Estimates, from a fitted model

compound | ML-estimated compression modulus [GPa]
Er3Cr2P3S15 | 39.1
B2GaCo3 (space group P63/mmc) | 229
Ca₂Sb₂Yb | 42.9
HfEuZrMg | 45.6
Na<sub>2</sub>HfTe<sub>3</sub> | 24.3
Ga136Sb24 | 52
PdIn<sub>2</sub>Ca | 65
NdMo2 | 128
Ti<sub>2</sub>AlC<sub>0.23</sub>N<sub>0.77</sub> | 167
Ba<sub>0.15</sub>Sr<sub>0.85</sub>Fe<sub>2</sub>As<sub>2</sub> | 65
Ca<sub>2.99</sub>Mg<sub>0.01</sub>Fe<sub>1.94</sub>Al<sub>0.06</sub>Si<sub>3</sub>O<sub>12</sub> | 156
Nb0.01Ta0.99N | 338
Ga<sub>2</sub>Tl<sub>2</sub>Cl<sub>6</sub> (space group I4/m) | 16.5
Fe<sub>2</sub>NbTaO<sub>8</sub> | 200
La<sub>0.61</sub>Sr<sub>0.39</sub>Fe<sub>0.75</sub>Cu<sub>0.25</sub>O<sub>3</sub> | 142
Ba<sub>3</sub>Er<sub>2</sub>Sr<sub>0.95</sub>Cd<sub>0.05</sub>O<sub>9</sub> | 100
Zr<sub>0.51</sub>W<sub>0.49</sub>C | 294
Ba<sub>2</sub>As<sub>3</sub>F<sub>19</sub> | 23.9
Ga<sub>3</sub>Mn<sub>5</sub> | 112
CoH (space group Fm-3m) | 199
Gd<sub>2</sub>W<sub>3</sub>O<sub>12</sub> | 73
Cs(FeS3)4 | 38.0
BTe | 37.9
BeAl4O7 | 228
Sc<sub>0.05</sub>Y<sub>0.95</sub>B<sub>2</sub>C<sub>2</sub> | 119
FeCa<sub>3</sub>B<sub>3</sub>O<sub>9</sub> | 117
LaZnO3 | 145
Ho<sub>4</sub>Ge<sub>8</sub>C<sub>3</sub>BrN<sub>13</sub> | 108
Ru<sub>4</sub>HfAs<sub>12</sub> (space group Im-3) | 142
Sc<sub>0.54</sub>Zr<sub>0.46</sub>F<sub>3.4</sub> | 61
As<sub>4</sub>NBrO<sub>6</sub>F<sub>4</sub> | 20.9
Ni<sub>4</sub>PrP<sub>12</sub> | 136